Learned estimates of DFT results.

Q: What does ML-DFT (r2SCAN) give for amorphous lanthanum tellurium oxynitride (Te/(La+Te) = 0.25, N/(N+O) = 0.13) (remark: a learned potential made the glass)?
A: The predicted gap with tail states is 2.69 eV.

Task: estimate the ML-r²SCAN+D3 result for amorphous As40Se43Te17 (remark: a learned potential made the glass).
Answer: predicted electronic band gap ignoring tail states 1.42 eV

Task: estimate the ML-hybrid DFT (HSE06) result for amorphous As$_{0.43}$Te$_{0.52}$Se$_{0.05}$ (remark: a learned potential made the glass).
Answer: predicted electronic band gap ignoring tail states 1.38 eV

Task: estimate the ML-hybrid DFT (HSE06) result for amorphous Si62Fe31Y7 oxynitride with 7% N (remark: a learned potential made the glass).
Answer: predicted gap with tail states 4.13 eV